* Ba12LaZn3Fe13O42 in #204: ML-r2SCAN+U Fermi-surface rms average of v_F 3.74 ×10⁵ m/s
* Ba3La2Ga2 in #12: ML-r²SCAN Fermi-surface rms average of v_F 2.38 ×10⁵ m/s
* Ca2Co2Si2Se in #12: ML-r²SCAN Fermi-surface rms average of v_F 3.41 ×10⁵ m/s
* Ca2Rh5ZnGa2 in #127: ML-r²SCAN Fermi-surface rms average of v_F 4.87 ×10⁵ m/s
* La3O3Sn2 in #63: ML-r²SCAN Fermi-surface rms average of v_F 6.45 ×10⁵ m/s
* La3Au4Mn4 in #71: ML-r²SCAN Fermi-surface rms average of v_F 2.84 ×10⁵ m/s
* CaRh2Cu in #225: ML-r²SCAN Fermi-surface rms average of v_F 3.91 ×10⁵ m/s
* BiMn2Cu in #123: ML-r²SCAN Fermi-surface rms average of v_F 5.07 ×10⁵ m/s